{"compound": "La0.5Bi0.5InO3/Sr0.5Pb0.5SnO3 on LaScO3(001)", "method": "an ML model of a dielectric-dependent hybrid + SOC", "remark": "this method failed a lab check", "valence band discontinuity ΔEv (positive if higher in La0.5Bi0.5InO3) [eV]": 0.3}
{"compound": "amorphous Fe58Ge42 oxide", "method": "ML-r²SCAN+rVV10", "remark": "a learned potential made the glass", "E [GPa]": 75}